Machine-learning estimates, not calculations

Task: estimate the estimated DFT-HSE06 result for the (Si_O + N_i) complex in monoclinic ZnGaInO4 (P2/m) (chemically ordered alloy) (remark: shallow levels aren't counted).
Answer: transition level above valence band (+5/+3) 1.2 eV

Task: estimate the surrogate DFT-HSE06 result for the (Fe_Si + O_Si) complex in alpha-quartz SiO2 (remark: shallow levels aren't counted).
Answer: transition level above valence band (-2/-3) 6.26 eV

Q: What does estimated DFT-HSE06 give for the (B_Hf + Co_i) complex in m-HfO2 (remark: shallow levels aren't counted)?
A: The transition level above valence band (+3/+2) is 0.19 eV.

Task: estimate the ML-estimated DFT-HSE06 result for Hf on Ga's site next to a vacancy of N in wurtzite GaN (P63mc) (remark: shallow levels aren't counted).
Answer: transition level above valence band (+1/0) 2.41 eV

Q: What does surrogate DFT-HSE06 give for the (Va_Zr + Li_i) complex in m-ZrO2 (remark: shallow levels aren't counted)?
A: The transition level above valence band (-1/-3) is 1.74 eV.

Q: What does estimated DFT-HSE06 give for Al on C's site next to interstitial Li in C (Fd-3m) (remark: shallow levels aren't counted)?
A: The transition level above valence band (+1/0) is 0.29 eV.

Task: estimate the ML-predicted DFT-HSE06 result for P on O's site next to S on O's site in alpha-quartz GeO2 (P3121) (remark: shallow levels aren't counted).
Answer: transition level above valence band (+3/+2) 1.14 eV

Task: estimate the ML-DFT-HSE06 result for Ga on Si's site next to Ti on Si's site in β-Si3N4 (P63/m) (remark: shallow levels aren't counted).
Answer: transition level above valence band (-1/-2) 4.27 eV

Q: What does estimated DFT-HSE06 give for the (Fe_i + K_i) complex in 3C-SiC (F-43m) (remark: shallow levels aren't counted)?
A: The transition level above valence band (+3/+2) is 0.03 eV.

Task: estimate the ML-predicted DFT-HSE06 result for the (I_O + Na_Zr) complex in monoclinic ZrHfO4 (Pc) (chemically ordered alloy) (remark: shallow levels aren't counted).
Answer: transition level above valence band (+3/+2) 0.72 eV